Approximate values from a learned model for known or invented materials (not calculations)

an ML model of a learned potential gives amorphous In–Ga–Si–Te–Se (31 at.% In, 12 at.% Ga, 12 at.% Si, 15 at.% Te and 30 at.% Se) a density ρ of 5.01 g/cm^3.